AlTiNbO6 (Cmmm) / ML-r²SCAN / effective mass of a hole (m*_h) 1.7 mₑ
trigonal TlRbF₄ (P3₁12) / ML-r²SCAN / effective mass of a hole (m*_h) 12 mₑ
monoclinic CsMgNiCl₆ (C2) / ML-r2SCAN+U+rVV10 / effective mass of a hole (m*_h) 9 mₑ
rhombohedral ZnGe(BO₃)₂ (R3̄) / ML-r²SCAN / effective mass of a hole (m*_h) 2.1 mₑ
NaKCdS2 (P3m1) / ML-r2SCAN+rVV10 / effective mass of a hole (m*_h) 1.5 mₑ
monoclinic TlCuSb₃H₂Cl₁₇ (C2/m) / ML-r2SCAN+rVV10 / effective mass of a hole (m*_h) 9 mₑ
orthorhombic Be₂Ge₃O₈ (Pmn2₁) / ML-r²SCAN / effective mass of a hole (m*_h) 2.7 mₑ
AgGdCr2O6(O2) (P1) / ML-r2SCAN+U / effective mass of a hole (m*_h) 7 mₑ